Estimates from a network trained on simulations.

With ML-r2SCAN with HSE06 band edges, we obtain for interstitial Sc in ZnTaO3 in R-3 (in the growth that favours it most) (remark: further charges may be stable) a formation energy with the Fermi level at midgap of 2.8 eV.

With ML-r2SCAN+rVV10 with HSE06 band edges, we obtain for an antimony dopant on a tin site in As1 Mg1 P1 Sn1 in I212121, #24 (growth conditions giving the lowest defect formation energy) (remark: further charges may be stable) a formation energy with the Fermi level at midgap of 1.0 eV.

With ML-r2SCAN+rVV10 with HSE06 band edges, we obtain for N on Te's site in MgCd4Te5 in I-4m2 (in the growth that favours it most) (remark: further charges may be stable) a formation energy with the Fermi level at midgap of 2.3 eV.

Calculations on a fluorine dopant on an oxygen site in Ge1 Mg2 O4 in Imma, #74 (growth conditions giving the lowest defect formation energy) with ML-r2SCAN with HSE06 band edges (remark: further charges may be stable) yield a formation energy with the Fermi level at midgap of -0.2 eV.

Calculations on interstitial H in Si2Se in Cmcm with an ML model of the study of a defect (r2SCAN+rVV10, against HSE06's band edges) (remark: further charges may be stable) yield a formation energy of the defect with the Fermi level at mid-gap, under growth conditions that favour it of 1.7 eV.

Calculations on hydrogen at an interstitial site in As1 Rh1 Sb1 in P21/c, #14 (growth conditions giving the lowest defect formation energy) with ML-r2SCAN with HSE06 band edges (remark: further charges may be stable) yield a formation energy with the Fermi level at midgap of 1.5 eV.

Calculations on Ge on Se's site in Cu2InAlSeS3 in P1 with an ML model of the study of a defect (r2SCAN, against HSE06's band edges) (remark: further charges may be stable) yield a formation energy of the defect with the Fermi level at mid-gap, under growth conditions that favour it of 2.0 eV.

With an ML model of the study of a defect (r2SCAN+rVV10, against HSE06's band edges), we obtain for hydrogen at an interstitial site in Ag1 In1 Se3 Zn1 in Cm, #8 (remark: further charges may be stable) a formation energy of the defect with the Fermi level at mid-gap, under growth conditions that favour it of 1.3 eV.

With ML-r2SCAN with HSE06 band edges, we obtain for interstitial Te in MgTe in P63mc (in the growth that favours it most) (remark: further charges may be stable) a formation energy with the Fermi level at midgap of 1.6 eV.

With an ML model of the study of a defect (r2SCAN, against HSE06's band edges), we obtain for sodium at an interstitial site in ordered Mg0.25Cd0.75O in P-43m, #215 (remark: further charges may be stable) a formation energy of the defect with the Fermi level at mid-gap, under growth conditions that favour it of -0.4 eV.

Calculations on barium on the fluorine site in Ba1 F1 Se1 in Cmce, #64 (growth conditions giving the lowest defect formation energy) with ML-r2SCAN+rVV10 with HSE06 band edges (remark: further charges may be stable) yield a formation energy with the Fermi level at midgap of 4.3 eV.

With ML-r2SCAN with HSE06 band edges, we obtain for the oxygen vacancy in N1 Nd3 O1 Se2 in C2/m, #12 (growth conditions giving the lowest defect formation energy) (remark: further charges may be stable) a formation energy with the Fermi level at midgap of -0.6 eV.

Calculations on interstitial H in InFeSb2 in P-4m2 (in the growth that favours it most) with ML-r2SCAN+rVV10 with HSE06 band edges (remark: further charges may be stable) yield a formation energy with the Fermi level at midgap of 1.4 eV.

Calculations on a fluorine dopant on a sulfur site in As1 S4 Sc1 in I-4, #82 (growth conditions giving the lowest defect formation energy) with ML-r2SCAN+rVV10 with HSE06 band edges (remark: further charges may be stable) yield a formation energy with the Fermi level at midgap of 1.4 eV.

With ML-r2SCAN with HSE06 band edges, we obtain for the tellurium vacancy in ordered ZnTe0.5S0.5 in P-4m2, #115 (growth conditions giving the lowest defect formation energy) (remark: further charges may be stable) a formation energy with the Fermi level at midgap of 1.8 eV.

With ML-r2SCAN with HSE06 band edges, we obtain for a chlorine dopant on an oxygen site in K2Zn(H2P2O7)2·2H2O in P-1, #2 (growth conditions giving the lowest defect formation energy) (remark: further charges may be stable) a formation energy with the Fermi level at midgap of 1.7 eV.

Calculations on Br on Se's site in VSiSe3 in R-3 (in the growth that favours it most) with ML-r2SCAN with HSE06 band edges (remark: further charges may be stable) yield a formation energy with the Fermi level at midgap of 1.1 eV.

Calculations on interstitial Zn in BaV2TeO8 in P21/c (in the growth that favours it most) with ML-r2SCAN with HSE06 band edges (remark: further charges may be stable) yield a formation energy with the Fermi level at midgap of 1.6 eV.

With ML-r2SCAN with HSE06 band edges, we obtain for an aluminum dopant on a carbon site in B13 C2 Li1 in Imma, #74 (growth conditions giving the lowest defect formation energy) (remark: further charges may be stable) a formation energy with the Fermi level at midgap of 3.1 eV.

Calculations on V on In's site in InPO4 in P2/c (in the growth that favours it most) with ML-r2SCAN with HSE06 band edges (remark: further charges may be stable) yield a formation energy with the Fermi level at midgap of 0.2 eV.

Calculations on the selenium vacancy in Pb1 Se2 Zn1 in Pmn21, #31 (growth conditions giving the lowest defect formation energy) with ML-r2SCAN+rVV10 with HSE06 band edges (remark: further charges may be stable) yield a formation energy with the Fermi level at midgap of 1.4 eV.

With ML-r2SCAN with HSE06 band edges, we obtain for Mn on In's site in Sr2In2O5 in C2/m (in the growth that favours it most) (remark: further charges may be stable) a formation energy with the Fermi level at midgap of 0.5 eV.

Calculations on a nickel dopant on a scandium site in Sb3 Sc1 Te6 in R-3m, #166 (growth conditions giving the lowest defect formation energy) with ML-r2SCAN+rVV10 with HSE06 band edges (remark: further charges may be stable) yield a formation energy with the Fermi level at midgap of 0.6 eV.

With an ML model of the study of a defect (r2SCAN+rVV10, against HSE06's band edges), we obtain for carbon at an interstitial site in Cd1 Sb2 in I4122, #98 (remark: further charges may be stable) a formation energy of the defect with the Fermi level at mid-gap, under growth conditions that favour it of 3.7 eV.

Calculations on a barium dopant on a sodium site in Na2 Se1 in Fm-3m, #225 (growth conditions giving the lowest defect formation energy) with ML-r2SCAN+rVV10 with HSE06 band edges (remark: further charges may be stable) yield a formation energy with the Fermi level at midgap of -0.1 eV.

Calculations on the potassium vacancy in Cd1 Er1 K1 Te3 in Cmcm, #63 (growth conditions giving the lowest defect formation energy) with ML-r2SCAN+rVV10 with HSE06 band edges (remark: further charges may be stable) yield a formation energy with the Fermi level at midgap of -0.1 eV.

With ML-r2SCAN with HSE06 band edges, we obtain for Sb vacancy in BiSbS4 in Cmc21 (in the growth that favours it most) (remark: further charges may be stable) a formation energy with the Fermi level at midgap of 1.0 eV.

Calculations on the copper vacancy in Cu1 H2 Na5 O4 in Pnma, #62 (growth conditions giving the lowest defect formation energy) with ML-r2SCAN with HSE06 band edges (remark: further charges may be stable) yield a formation energy with the Fermi level at midgap of 1.1 eV.

Calculations on copper on the cadmium site in Cd1 Cu2 Ge1 Te4 in I-42m, #121 (growth conditions giving the lowest defect formation energy) with ML-r2SCAN+rVV10 with HSE06 band edges (remark: further charges may be stable) yield a formation energy with the Fermi level at midgap of 0.0 eV.

Calculations on a lithium dopant on a magnesium site in Mg1 O5 Sn2 in Cmcm, #63 with an ML model of the study of a defect (r2SCAN, against HSE06's band edges) (remark: further charges may be stable) yield a formation energy of the defect with the Fermi level at mid-gap, under growth conditions that favour it of 1.3 eV.

With ML-r2SCAN with HSE06 band edges, we obtain for Ag vacancy in AgTeO3 in P21/c (in the growth that favours it most) (remark: further charges may be stable) a formation energy with the Fermi level at midgap of 0.4 eV.

With ML-r2SCAN with HSE06 band edges, we obtain for interstitial antimony in O4 Sb1 Ta1 in Pna21, #33 (growth conditions giving the lowest defect formation energy) (remark: further charges may be stable) a formation energy with the Fermi level at midgap of 2.6 eV.